Approximate values: calculated results with some random noise added.

Here the E$_{c}$ − ε(3-/-) for a complex of a substitutional Zn impurity at the Al site and a substitutional Zr impurity at the Al site in α-Al$_{2}$O$_{3}$ (R$\bar{3}$c) (remark: Zn_Al–Zr_Al(-3) has rearranged away from the named sites; some electrons of Zn_Al–Zr_Al(-3) may be the host's own) is given by approximate HSE06 hybrid DFT as 0.34 eV.
The entry for Zn on Ga's site next to interstitial Ga in beta-Ga2O3 (C2/m) (remark: at or just beyond a band edge in HSE06) records the approximate PBE0 E$_{c}$ − ε(0/2+) as 0.28 eV.
Evaluating the E$_{c}$ − ε(3-/-) for a complex of a substitutional La impurity at the Hf site and a substitutional Si impurity at the Hf site in baddeleyite-type HfO$_{2}$ (remark: some electrons of La_Hf–Si_Hf(-3) may be the host's own) with approximate HSE06 hybrid DFT gives 0.4 eV.
Evaluating the E$_{c}$ − ε(+/3+) for a complex of a substitutional C impurity at the O site and a substitutional N impurity at the O site in β-Ga$_{2}$O$_{3}$ (C2/m) with approximate HSE06 hybrid DFT gives 2.1 eV.
Our approximate HSE06 hybrid DFT estimate of the E$_{c}$ − ε(3-/2-) for a complex of a substitutional Li impurity at the Be site and the Be vacancy in wurtzite BeO (P6$_{3}$mc) (remark: Li_Be–v_Be can rearrange into a lower defect) is 6.10 eV.
Density functional theory with approximate HSE06 hybrid DFT puts the E$_{c}$ − ε(2-/-) for Ga on As's site next to Mg on Ga's site in zinc-blende GaAs (F-43m) at -0.03 eV.
Based on approximate HSE06 hybrid DFT, the E$_{c}$ − ε(+/2+) for Y on Al's site next to interstitial O in α-Al2O3 (R-3c) is estimated at 7.79 eV.
In approximate HSE06 hybrid DFT, the E$_{c}$ − ε(2+/4+) associated with Ba on Hf's site next to S on O's site in monoclinic HfO2 (P21/c) (remark: Ba_Hf–S_O(+4) may not be converged) is 3.5 eV.
With approximate HSE06 hybrid DFT, the E$_{c}$ − ε(0/+) for a complex of a substitutional C impurity at the N site and the O vacancy in Si$_{2}$N$_{2}$O (Cmc2$_{1}$) is about 4.3 eV.
Density functional theory with approximate HSE06 hybrid DFT puts the E$_{c}$ − ε(0/+) for a complex of a substitutional F impurity at the O site and the O vacancy in monoclinic HfO$_{2}$ (P2$_{1}$/c) at 0.49 eV.
As for a complex of a substitutional Ca impurity at the Hf site and a substitutional Sr impurity at the Hf site in m-HfO$_{2}$ (remark: the host may rearrange around Ca_Hf–Sr_Hf(0); the host may rearrange around Ca_Hf–Sr_Hf(-1)), the E$_{c}$ − ε(-/0) with approximate HSE06 hybrid DFT comes out at about 4.55 eV.
Method: approximate HSE06 hybrid DFT; property: E$_{c}$ − ε(-/0); structure: a complex of a substitutional Y impurity at the Ca site and a F interstitial in CaF$_{2}$ (Fm$\bar{3}$m) (remark: the host may rearrange around Y_Ca–F_i(-1)); value: 0.21 eV.
